Estimates, from a fitted model

For each compound: ML-estimated band gap [electronvolts]; ML-estimated formation enthalpy [eV per atom]
Gd0.74In0.26FeO3: 2.1, -2.6
Ba2Ta2O7: 4.0, -3.3
ZnY2S4: 2.8, -2.0
In8S2.7Te12.3: 1.1, -0.38
CoLa2Y2O7: 2.4, -3.4
CsV2FeO7 (P2_1/c): 1.7, -2.3
Sr0.8Ca0.2O: 5.6, -3.1
Sr2ErNbO6: 3.9, -3.4
Ge0.83Ga0.17S: 1.8, -0.42
RbEuGeO4: 3.4, -2.6
CaHBr0.8Cl0.2: 5.1, -1.6
Ga2Co3Ge3O12: 3.1, -1.9
Dy4TiSe3.88S0.12O4: 0.29, -2.9
CsBiAl0.15S1.85: 1.4, -0.9
FeCe2S4: 1.3, -1.9
Al2C3N6: 4.7, -0.45